# ML estimates for materials that may not exist

Se3Tl2Zr (No. 11) was studied in ML-r²SCAN+rVV10 and r²SCAN, where its mean longitudinal polar phonon equals 19.9 meV. Within ML-r2SCAN, AlO4Ti (No. 2) is found to have a mean longitudinal polar phonon of 91.1 meV. Within ML-r2SCAN, LaLi5S6Sr2 (No. 12) is found to have a mean longitudinal polar phonon of 39.5 meV. Within ML-r²SCAN+rVV10 and r²SCAN, In4SSb3 (No. 1) is found to have a mean longitudinal polar phonon of 22.5 meV. O2SSeSr2Zn2 (No. 156) was studied in ML-r2SCAN, where its mean longitudinal polar phonon equals 39.6 meV. Within ML-r2SCAN, GdH20Mg4Sm3 (No. 2) is found to have a mean longitudinal polar phonon of 93.0 meV. Within ML-r2SCAN, Nb2O12Sr4Te (No. 160) is found to have a mean longitudinal polar phonon of 61.4 meV. CaH4Mg (No. 36) was studied in ML-r2SCAN, where its mean longitudinal polar phonon equals 103.2 meV. Within ML-r2SCAN, C6H11BrO2 (No. 14) is found to have a mean longitudinal polar phonon of 35.4 meV. As7K5Sn3Sr3 (No. 203) was studied in ML-r2SCAN, where its mean longitudinal polar phonon equals 18.9 meV. Within ML-r2SCAN, ordered Sr0.5Ba0.5MgF4 (No. 82) is found to have a mean longitudinal polar phonon of 36.2 meV. Within ML-r²SCAN+rVV10 and r²SCAN, TlDySe2 (R-3m) is found to have a mean longitudinal polar phonon of 20.0 meV. Within ML-r2SCAN, LaMnF7 (P21/c) is found to have a mean longitudinal polar phonon of 47.6 meV. Ba3SrNb2O9 (P-3m1) was studied in ML-r2SCAN, where its mean longitudinal polar phonon equals 56.9 meV. Within ML-r2SCAN, O32RuSn7W8 (No. 5) is found to have a mean longitudinal polar phonon of 44.0 meV. Within ML-r2SCAN, NaBaB3S6 (Cc) is found to have a mean longitudinal polar phonon of 24.3 meV. Pb6Bi4SnTe11Se2 (P-1) was studied in ML-r2SCAN, where its mean longitudinal polar phonon equals 14.0 meV. Within ML-r2SCAN, Lu3NaS7Si (No. 173) is found to have a mean longitudinal polar phonon of 32.8 meV. Within ML-r2SCAN, FeO9V3 (No. 15) is found to have a mean longitudinal polar phonon of 78.8 meV. Within ML-r2SCAN, Nb2O11Te2 (No. 15) is found to have a mean longitudinal polar phonon of 78.4 meV. Within ML-r2SCAN, Mg3ZnB4O10 (Cmcm) is found to have a mean longitudinal polar phonon of 80.8 meV. Ag2MgS4Ti (No. 121) was studied in ML-r2SCAN, where its mean longitudinal polar phonon equals 38.8 meV. Within ML-r2SCAN, B2GeO6Sr (No. 148) is found to have a mean longitudinal polar phonon of 64.4 meV. Within ML-r²SCAN+rVV10 and r²SCAN, ordered CdTe0.25Se0.25S0.5 (No. 121) is found to have a mean longitudinal polar phonon of 29.4 meV. Within ML-r2SCAN, SrSc2S4 (Pnma) is found to have a mean longitudinal polar phonon of 42.6 meV. Rb2Se3 (No. 36) was studied in ML-r²SCAN+rVV10 and r²SCAN, where its mean longitudinal polar phonon equals 14.8 meV. Within ML-r2SCAN, Fr2H4Mg (No. 139) is found to have a mean longitudinal polar phonon of 88.8 meV. Within ML-r2SCAN, GaO3PS (No. 1) is found to have a mean longitudinal polar phonon of 63.9 meV. Cu2HgS4Ti (No. 121) was studied in ML-r2SCAN, where its mean longitudinal polar phonon equals 25.8 meV. Within ML-r2SCAN, MgZnPN3 (Cc) is found to have a mean longitudinal polar phonon of 89.0 meV. Within ML-r2SCAN, Ag2B2Te5Zn (No. 8) is found to have a mean longitudinal polar phonon of 23.9 meV. Within ML-r²SCAN+rVV10 and r²SCAN, CaF12Sb2 (No. 2) is found to have a mean longitudinal polar phonon of 40.6 meV.